ML-RPBE predicts that the (100) surface of Sc5Zr4 (I4/mmm) has a ΔE_H (RPBE) of -0.86 eV.

ML-RPBE predicts that the (001) surface of K5Li5Mg3Ga2Sb5P5 (P4/nmm) has a RPBE-calculated adsorption energy E_ads for H2O of -0.29 eV.

ML-RPBE predicts that the (101) surface of orthorhombic strontium hafnium oxide (No. 62) has a RPBE-calculated adsorption energy E_ads for CO of -0.59 eV.

ML-r2SCAN gives the (010) surface of B4MgOs (No. 55) a DFT-r2SCAN H2O adsorption energy of -1.18 eV.

ML-r2SCAN gives the (111) surface of BiO6SrTi2 (No. 225) an energy of fluorine adsorption with the regularized-restored SCAN (r²SCAN) functional of -2.01 eV.

ML-r2SCAN predicts that the (121) surface of PtCo4 (I4/m) has a DFT-r2SCAN CO adsorption energy of -1.73 eV.

an ML model of the study of adsorption in HSE06+D4 (starting from r2SCAN's structures) gives the (100) surface of copper(I) tetracyanoborate (CuBC4N4) (No. 215) an energy of adsorption of hydrogen from D4-corrected HSE06 of 0.76 eV.

ML-RPBE predicts that the (130) surface of Al3Ge3Y (No. 36) has a ΔE_N (RPBE) of -0.42 eV.

ML-r2SCAN gives the (311) surface of Fe2Zr (No. 227) an energy of oxygen adsorption with the regularized-restored SCAN (r²SCAN) functional of -2.97 eV.

an ML model of the study of adsorption in HSE06 (starting from r2SCAN's structures) predicts that the (10-11) surface of Al3IrMo (No. 166) has an E_ads(H) from HSE06 of -0.78 eV.

ML-RPBE gives the (001) surface of CrNbNi6 (No. 25) a ΔE_Cl (RPBE) of -1.34 eV.

ML-RPBE gives the (210) surface of AlNbZn2 (No. 131) a ΔE_H (RPBE) of -0.49 eV.

ML-BEEF-vdW, on RPBE's structures predicts that the (100) surface of Sb2TiV (No. 198) has a BEEF-vdW oxygen adsorption energy E_ads of -1.58 eV.

an ML model of the study of adsorption in HSE06+D4 (starting from r2SCAN's structures) predicts that the (11-23) surface of HfP8Ru (No. 163) has an energy of adsorption of fluorine from D4-corrected HSE06 of -1.30 eV.

ML-RPBE predicts that the (100) surface of yttrium monoantimonide (YSb) (No. 225) has a RPBE-calculated adsorption energy E_ads for OH of -0.31 eV.

ML-RPBE gives the (111) surface of Cu (Fm-3m) a ΔE_C (RPBE) of 3.80 eV.

ML-r2SCAN gives the (221) surface of Au5Mn3 (No. 65) an energy of sulfur adsorption with the regularized-restored SCAN (r²SCAN) functional of -1.40 eV.

ML-RPBE predicts that the (001) surface of La2P4Sr2Y (No. 12) has a ΔE_N (RPBE) of -0.46 eV.

an ML model of the study of adsorption in HSE06+D4 (starting from r2SCAN's structures) predicts that the (010) surface of O6Pa2Zn (No. 44) has an energy of adsorption of hydrogen from D4-corrected HSE06 of -0.01 eV.

ML-r2SCAN predicts that the (100) surface of Ho5Rh2 (No. 15) has a DFT-r2SCAN OH adsorption energy of -2.82 eV.

ML-r2SCAN predicts that the (0001) surface of AlSi2Th (No. 164) has an energy of fluorine adsorption with the regularized-restored SCAN (r²SCAN) functional of -1.63 eV.

ML-RPBE gives the (100) surface of Co3InN (No. 221) a ΔE_H (RPBE) of -0.17 eV.

ML-r2SCAN gives the (111) surface of Fe2Pt (No. 225) an energy of oxygen adsorption with the regularized-restored SCAN (r²SCAN) functional of -0.47 eV.

ML-r2SCAN predicts that the (01-12) surface of Ga2Co3SbO8 (R-3m) has an energy of sulfur adsorption with the regularized-restored SCAN (r²SCAN) functional of -0.08 eV.

ML-RPBE gives the (31-1) surface of Ge2HfO6 (No. 15) a ΔE_H (RPBE) of 0.29 eV.

ML-r2SCAN predicts that the (0001) surface of AuBiClRb (No. 164) has a DFT-r2SCAN H2O adsorption energy of -0.50 eV.

an ML model of the study of adsorption in HSE06+D4 (starting from r2SCAN's structures) gives the (110) surface of Ta5As4 (I4/m) an energy of adsorption of hydrogen from D4-corrected HSE06 of -0.20 eV.

ML-RPBE predicts that the (10-13) surface of B2Be3CaIr8 (No. 156) has a RPBE-calculated adsorption energy E_ads for CO of -2.25 eV.

ML-RPBE gives the (010) surface of GeRu9 (No. 65) a RPBE-calculated adsorption energy E_ads for CO of -1.13 eV.

ML-RPBE predicts that the (110) surface of Pd2Pt2GeAl3 (P4/mmm) has a RPBE-calculated adsorption energy E_ads for CH3 of 0.82 eV.

ML-RPBE gives the (11-1) surface of Ra3CdTa2O9 (Cc) a RPBE-calculated adsorption energy E_ads for CO of -0.56 eV.

ML-RPBE gives the (130) surface of OY2Zr (No. 65) a RPBE-calculated adsorption energy E_ads for CO of -3.02 eV.